# Properties predicted by machine learning (not simulated directly)

According to ML-r2SCAN, glassy arsenic-tellurium-selenium-sulfur (18 at.% As, 45 at.% Te, 13 at.% Se and 24 at.% S) (remark: a learned potential made the glass) has a zero-frequency dielectric constant of 20.2.
According to ML-r2SCAN, Ca6Y9Ta2Ru3 (I4/mmm) has a bulk elastic modulus of 35.5 GPa.
According to ML-r²SCAN+rVV10 with HSE06 band edges, I4/mmm Sr2TiO4(001) on Pm-3m PbTiO3(110) has a valence band step from the substrate to the film of -0.36 eV.
At the ML-r²SCAN with hybrid band edges level, the Si/a-Nb0.9Si0.1O2.45 interface (remark: a learned potential made the glass; this method failed a lab check) shows a conduction band step from the semiconductor to the insulator of 0.20 eV.
According to ML-r²SCAN+rVV10, glassy germanium-tellurium-sulfur (7 at.% Ge, 69 at.% Te and 24 at.% S) (remark: a learned potential made the glass) has a dens. of 4.99 g/cc.
At the ML-r²SCAN+rVV10 level, amorphous Ga51Zr31Ti18 oxide (remark: a learned potential made the glass) shows an energy of formation from the elements of -2.83 eV atom⁻¹.
At the ML-r²SCAN+rVV10 with HSE06 band edges level, I4/mcm Co2B(101) on Fd-3m MgIn2S4(100) (remark: this method failed a lab check) shows a Schottky barrier to the conduction band of 0.50 eV.
At the ML-DD-RSH-CAM level, an In_O center in maricite-type VMgAgO4 (remark: further charges may be stable) shows an acceptor ionization energy (0/-1) of 3.55 eV.